Al (111) on N-ended Ta₂N (1̄21̄1) by ML-r2SCAN+rVV10 (remark: this method failed a lab check) → reversible work per unit area to separate the interface into two free surfaces 2.7 J/m2
zinc-blende ZnTe, oxygen incorporated on the tellurium sublattice by ML-r2SCAN+rVV10 with HSE06 band edges (remark: further charges may be stable) → (0/−1) CTL above the VBM 1.8 eV
Cs2LiAc(BO3)2 (space group P21/c), (001) surface, from the bulk band edges by ML-hybrid DFT (HSE06) → ionization energy 4.7 eV
Nb₃Al₂ (101) (space group I4/mmm) by ML-DFT (r2SCAN) → r²SCAN ΔE_ads(F) -2.3 eV
V₂Ga₅/Ge (111) by ML-r2SCAN with HSE06 band edges (remark: this method failed a lab check) → Schottky barrier height for electrons 0.7 eV
Y₆Ir₂O (104̄) (space group P2₁/c) by ML-RPBE → adsorption energy of atomic hydrogen at the GGA-RPBE level -0.9 eV
body-centered cubic V, dilute Mn impurity by ML-DFT (r2SCAN) → enthalpy of solution from the pure element -0.3 eV
Rh (111) on corundum-type Al₂O₃ (112̄0) by ML-r2SCAN+rVV10 with HSE06 band edges → Schottky barrier height for electrons 3.7 eV
C3H9NOSi (space group P21/c) by ML-evGW0 → estimated energy gap 8.7 eV
monolayer α-In₂Se₃ (tetrahedral In down)/VS₂ interface by ML-r2SCAN+rVV10 → unrelaxed work of separation W_sep 0.2 J/m2
interface of Ga₀.₆₈₇₅In₀.₃₁₂₅As with Mg₀.₅Hg₀.₅Se on InP(001) by ML-HSE06+SOC (remark: this method failed a lab check) → conduction band offset of Hg₀.₅Mg₀.₅Se with respect to In₀.₃₁₂₅Ga₀.₆₈₇₅As -0.1 eV
Ni₃Sc₂WO₉ (space group P3̄m1) by ML-r2SCANh → static ε_r 24